Crystal  Space group  System  Theory  Remark  Result
Er2ZrS5  Pnma, no. 62  H at an interstitial site  ML-hybrid DFT (HSE06)  further charges may be stable; 4f levels left out  (+/0) level relative to the valence band maximum 1.8 eV
Cr2B9P13  Amm2, no. 38  diffusion of interstitial Cr, ion charge: 2, path: the easiest  ML-r²SCAN+rVV10 on a learned potential's paths  -  migration energy ΔEm 1.6 eV
Ti6MnGe (100)  F4_132, no. 210  -  ML-DFT (r2SCAN)  -  E_vac − EF 3.6 eV
Ga0.875In0.125N/Al0.75In0.25N heterojunction on GaN(0001)  -  -  ML-HSE06 with spin–orbit coupling  this method failed a lab check  CBO (In0.25Al0.75N − In0.125Ga0.875N) 0.4 eV
Ca2LaSb2  R-3m, no. 166  -  ML-DFT (r2SCAN)  -  estimated bandgap 0.0 eV
largely disordered La3Ru on amorphous HfO2  -  -  ML-DFT (r2SCAN)  a learned potential made the glass  work of separation with slabs frozen at the interface geometry 3.5 J/m2
Y2ReFe3  R-3m, no. 166  -  ML-DFT (r2SCAN)  -  formation energy per atom 0.1 eV/atom
Fe2Nb2C3 (31-1)  C2/m, no. 12  -  ML-DFT (r2SCAN)  -  E_vac − EF 4.1 eV
Ti3SiZn (310)  Pm-3m, no. 221  -  ML-DFT-PBEsol  -  E_vac − EF 4.0 eV
Sr2NbMoO6  Fm-3m, no. 225  -  ML-hybrid DFT (HSE06)  -  estimated bandgap 1.0 eV
Ca8ZrSiO12 (110)  Imm2, no. 44  -  ML-DFT (r2SCAN)  -  surface formation energy 0.9 J/m2
Zr2Si on a ZnTe(001) substrate  -  -  ML-DFT (r2SCAN)  -  interface energy per unit area 0.4 J/m2
YAlO3(010) (orthorhombic perovskite structure) with an Ir(001) overlayer  -  -  ML-r²SCAN+rVV10 with HSE06 band edges  -  n-type Schottky barrier height 4.3 eV
Tl(0001) on TiSi(210) (FeB structure)  -  -  ML-r²SCAN+rVV10  this method failed a lab check  ideal work of separation (W_sep) 1.2 J/m2
C36H30As2N2O4Pd (001)  P-1, no. 2  from the bulk band edges  ML-hybrid DFT (HSE06)  -  E_vac − E_VBM 5.8 eV
CuBO2  Fm-3m, no. 225  -  ML-DFT (r2SCAN)  -  optical dielectric constant calculated with r2SCAN 4.9
KRh3O6  P63/m  (11-20) surface  ML-DFT (r2SCAN)  -  DFT-r2SCAN adsorption energy of atomic nitrogen 0.7 eV
glassy 69PbO–21ZrO2–10MgO (mol%)  -  -  ML-r²SCAN with HSE06's shift  a learned potential made the glass; this method failed a lab check  estimated Eg (Tauc) 2.8 eV
GeSn2N4  Fd-3m  -  ML-DFT-PBEsol  -  B0 202 GPa
crystalline Sb3RuC4/a-HfO2 stack, with 4.5 interfacial O atoms per nm²  -  -  ML-DFT (r2SCAN)  a learned potential made the glass  work of separation with slabs frozen at the interface geometry 2.4 J/m2
HgGa4Sb4Te  Cm, no. 8  -  ML-DFT (r2SCAN)  -  mean κ_lat at 300 K with no phonon–isotope scattering (r2SCAN phonon BTE) 3.1 W m⁻¹ K⁻¹
ZrNbC  P3m1, no. 156  -  ML-DFT (r2SCAN)  -  free-carrier plasma frequency 3.7 eV
RaSr2MgSi2O8  P-3m1  neutral Mg vacancy, Mg-rich  ML-DFT (r2SCAN)  -  formation enthalpy 9.7 eV
Ba2Pd5Si4  Fmmm, no. 69  neutral vacant Pd site, palladium-rich environment  ML-DFT (r2SCAN)  -  formation enthalpy 1.7 eV
glassy 67La2O3–21.7Al2O3–11.3HfO2 (mol%)  -  -  ML-r²SCAN+rVV10  a learned potential made the glass  Young modulus 87 GPa
K3NO4 (potassium orthonitrate)  Pnma, no. 62  F-for-O substitution  an ML model of the study of a defect (r²SCAN, against HSE06's band edges)  further charges may be stable  mid-gap defect formation energy in the most favourable chemical-potential limit 1.5 eV
Ca6GeO8  Fm-3m, no. 225  -  ML-DFT (r2SCAN)  -  me* 0.5 m0
Zr2CI2 (11-23)  P-3m1, no. 164  -  an ML model of the study of adsorption in HSE06 (starting from r²SCAN's structures)  -  ΔE_H* (HSE06) -0.1 eV
SrCuScTe2S  Cmcm  Te vacancy  ML-hybrid DFT (HSE06)  further charges may be stable  acceptor ionization energy (0/−) 1.1 eV
C38H34N6  P-1, no. 2  -  ML-r²SCAN+rVV10  -  estimated bandgap 2.5 eV
MnSb2O5  Cmcm, no. 63  -  ML-DFT (r2SCAN)  without LO-TO splitting  highest phonon wavenumber at q = 0 (without LO–TO splitting) 727 cm^-1
a-Ga2O3/MoSe2 monolayer stack  -  -  ML-r²SCAN with hybrid band edges  a learned potential made the glass; this method failed a lab check  electron tunneling barrier -0.3 eV